Estimated by a model fitted to DFT

| Formula | Theory | Remark | Work of separation [J/m²] |
|---|---|---|---|
| Ba3In2O6(001) (I4/mmm) on a La2O2S(01-11) (P-3m1) substrate | ML-predicted r2SCAN+rVV10 | - | 0.6 |
| Nb(110) (Im-3m) on a TaO2(100) (P42/mnm) substrate | ML-predicted r2SCAN+rVV10 | - | 2.5 |
| Co2B(101) (I4/mcm) on a CuAl2(211) (I4/mcm) substrate | ML-predicted r2SCAN+rVV10 | - | 4 |
| GaAs(100) (F-43m) on a PdSe2(001) (Pbca) substrate | ML-predicted r2SCAN+rVV10 | - | 0.6 |
| SrPd5(0001) (P6/mmm) on a MoTe2(0001) (P63/mmc) substrate | ML-predicted r2SCAN+rVV10 | this method failed a lab check: work of separation | 1.6 |
| LaPt2(100) (Fd-3m) on an YZn(100) (Pm-3m) substrate | ML-predicted r2SCAN+rVV10 | - | 2.9 |
| Nb5Te4(110) (I4/m) on a MgTe(10-10) (P63mc) substrate | ML-predicted r2SCAN+rVV10 | this method failed a lab check: work of separation | 0.6 |
| PrPt2(111) (Fd-3m) on a Co2FeAl(100) (Fm-3m) substrate | ML-predicted r2SCAN+rVV10 | - | 3.7 |
| VB(010) (Cmcm) on a LaTe(100) (Fm-3m) substrate | ML-predicted r2SCAN+rVV10 | - | 2.3 |
| interface between Al(111) and aluminium diboride-structured MgB2(10−11) | ML-predicted r2SCAN+rVV10 | this method has passed no lab check, and failed one on pairs that react | 2.1 |
| I4/mmm TiGa3(001) on Fm-3m HfC(100) | ML-predicted r2SCAN+rVV10 | - | 2.2 |
| NbIr(101) (P4/mmm) on a TaSi2(0001) (P6422) substrate | ML-predicted r2SCAN+rVV10 | - | 4.9 |
| MoO2(100) (P42/mnm) on a CrB(010) (Cmcm) substrate | ML-predicted r2SCAN+rVV10 | - | 2.8 |
| Pnma Fe3C(010) on Pmc21 AlInN2(110) [wurtzite (10-10)] | ML-predicted r2SCAN+rVV10 | this method failed a lab check: work of separation | 2.5 |
| TiSb2(110) (I4/mcm) on a ZnSe(110) (F-43m) substrate | ML-predicted r2SCAN+rVV10 | this method failed a lab check: work of separation | 0.8 |
| I4/mcm Co2B(101) on Pm-3m CoAl(111) | ML-predicted r2SCAN+rVV10 | - | 4.7 |
| VIr3(100) (Pm-3m) on a LaCuO3(01-12) (R-3c) substrate | ML-predicted r2SCAN+rVV10 | - | 5.9 |
| HfB2(10-11) (P6/mmm) on an AgInTe2(001) (I-42d) substrate | ML-predicted r2SCAN+rVV10 | this method failed a lab check: work of separation | 2.1 |
| Li(111) (Im-3m) on a KLaS2(10-14) (R-3m) substrate | ML-predicted r2SCAN+rVV10 | this method failed a lab check: work of separation | 0.6 |
| Li(110) on PdSi(111) (MnP structure) | ML-predicted r2SCAN+rVV10 | this method has passed no lab check, and failed one on pairs that react | 2.3 |
| Sr2NBr(10-14) (R-3m) on a KBiS2(10-14) (R-3m) substrate | ML-predicted r2SCAN+rVV10 | - | 1.2 |
| Si(111) (Fd-3m) on a MgAl2Se4(0001) (R-3m) substrate | ML-predicted r2SCAN+rVV10 | - | 0.4 |
| Ti(0001) on KCl(001) (rock salt structure) | ML-predicted r2SCAN+rVV10 | this method failed a lab check: a work of adhesion's change between two substrates | 0.5 |
| MgSiAs2(101) (I-42d) on a CsF(100) (Fm-3m) substrate | ML-predicted r2SCAN+rVV10 | - | 0.5 |
| P63/mmc ZrNi3(10-10) on Pnma SnS(100) | ML-predicted r2SCAN+rVV10 | this method failed a lab check: work of separation | 2 |
| P63/mmc Mg(10-10) on I41/amd Mg2NF(100) | ML-predicted r2SCAN+rVV10 | this method failed a lab check: work of separation | 0.9 |
| InTe(100) (Fm-3m) on a K2MgH4(001) (I4/mmm) substrate | ML-predicted r2SCAN+rVV10 | this method failed a lab check: work of separation | 0.3 |
| LaSn3(111) (Pm-3m) on a BaTe(100) (Fm-3m) substrate | ML-predicted r2SCAN+rVV10 | this method failed a lab check: work of separation | 0.5 |
| TiSi2(010) (Fddd) on a NbN(10-12) (P-6m2) substrate | ML-predicted r2SCAN+rVV10 | - | 3.7 |
| P-31c Ti6O(0001) on Ima2 Ba2In2O5(100) | ML-predicted r2SCAN+rVV10 | this method failed a lab check: work of separation | 4.2 |
| Ca(100) (Fm-3m) on a ZrW2(100) (Fd-3m) substrate | ML-predicted r2SCAN+rVV10 | - | 2.5 |
| CuTe(001) (Pmmn) on a Na(110) (Im-3m) substrate | ML-predicted r2SCAN+rVV10 | - | 0.9 |